Surrogate-model predictions

tetragonal Ta2B(101)/tetragonal MnAl(001) junction | ML-estimated r²SCAN+rVV10 | work of separation 4.58 J/m²
CuZn(110)/TiSi2(001) (C54 type) interface | ML-estimated r²SCAN+rVV10 (remark: this method has passed no lab check, and failed one on pairs that react) | work of separation 2.76 J/m²
tetragonal Ti5Si4(001)/tetragonal Ba2Nb5O9(001) junction | ML-estimated r²SCAN+rVV10 | work of separation 2.01 J/m²
Fe(110)/VSi-terminated A15-type V3Si(001) interface | ML-estimated r²SCAN+rVV10 (remark: this method has passed no lab check, and failed one on pairs that react) | work of separation 4.7 J/m²
Tl(0001)/TiO2(001) (brookite type) interface | ML-estimated r²SCAN+rVV10 (remark: this method failed a lab check: a work of adhesion's change between two substrates) | work of separation 0.5 J/m²
P-6m2 ZrTe(10-10) on Fm-3m Ir2P(110) | ML-estimated r²SCAN+rVV10 | work of separation 1.39 J/m²
cubic GaSb(110)/orthorhombic SrH2(011) junction | ML-estimated r²SCAN+rVV10 | work of separation 1.01 J/m²
tetragonal Hf3Si2(110)/orthorhombic VB(010) junction | ML-estimated r²SCAN+rVV10 | work of separation 5.13 J/m²
cubic MgAu(111)/hexagonal SrAgP(0001) junction | ML-estimated r²SCAN+rVV10 (remark: this method failed a lab check: work of separation) | work of separation 1.98 J/m²
orthorhombic Ru5Si3(110)/orthorhombic Rb2PtS2(011) junction | ML-estimated r²SCAN+rVV10 (remark: this method failed a lab check: work of separation) | work of separation 0.88 J/m²
rhombohedral AlF3(01-12)/rhombohedral KLaTe2(10-14) junction | ML-estimated r²SCAN+rVV10 | work of separation 0.61 J/m²
orthorhombic YSi(010)/cubic FeNi3(111) junction | ML-estimated r²SCAN+rVV10 | work of separation 2.74 J/m²
P4/mmm TaRu(111) on Fm-3m LiBr(100) | ML-estimated r²SCAN+rVV10 (remark: this method failed a lab check: work of separation) | work of separation 0.87 J/m²
Pnma Cr3C2(001) on Cmcm HfGe2(021) | ML-estimated r²SCAN+rVV10 | work of separation 3.26 J/m²
P63/mmc Tc(10-11) on R-3m B13C2(0001) | ML-estimated r²SCAN+rVV10 | work of separation 5.17 J/m²
Rh(111)/β-YF3-type YF3(111) interface | ML-estimated r²SCAN+rVV10 (remark: this method failed a lab check: a work of adhesion's change between two substrates) | work of separation 0.68 J/m²